Task: estimate the ML-r2SCAN+rVV10 result for amorphous 74ZrO2·14TiO2·12HfO2 (remark: a learned potential made the glass).
Answer: formation energy -3.63 eV/atom

Q: What does ML-r2SCAN+rVV10 give for the CoAl (110)/TiAl-terminated Ti3AlC (111) (antiperovskite structure) interface (remark: this method failed a lab check)?
A: The work of separation is 4.61 J/m².